Surrogate-model predictions

rock salt NZr (space group Fm$\bar{3}$m), diffusion of nitrogen-site silver via nitrogen vacancies | ML-predicted r²SCAN | migration barrier: 4.04 eV
alpha-Al$_2$O$_3$ (space group R$\bar{3}$c), P$_{Al}$-Zr$_{Al}$ | ML-HSE06 (remark: shallow levels aren't counted) | (2−/3−) defect level above the top of the valence band: 6.74 eV
SiC (space group F-43m), Y migration by the interstitial mechanism, 3C, charge +1 | ML-r²SCAN | migration barrier: 1.9 eV
cubic In$_2$O$_3$, Cu$_{In}$-Ti$_{In}$ | ML-estimated HSE06 (remark: shallow levels aren't counted) | (2+/+) defect level above the top of the valence band: 0.18 eV
c-Si, S$_{Si}$-Mn$_{i}$ | ML-estimated HSE06 | binding energy E$_b$ (energy released on pairing) for Fermi level in the middle of the gap: 1.23 eV
diamond-cubic Ge, Cl$_{i}$-Ni$_{i}$ | ML-predicted HSE06 | binding energy E$_b$ (energy released on pairing) for Cl$_{i}^{0}$ + Ni$_{i}^{0}$ -> (Cl$_{i}$–Ni$_{i}$)$^{0}$: 0.28 eV
alpha-GaN, Si$_{N}$-v$_{N}$ | surrogate HSE06 (remark: shallow levels aren't counted) | (2+/+) defect level above the top of the valence band: 0.92 eV
HfO$_2$ (space group Pca2$_1$), Se$_{O}$-Cr$_{i}$ | ML-estimated HSE06 (remark: shallow levels aren't counted) | (+/0) defect level above the top of the valence band: 3.73 eV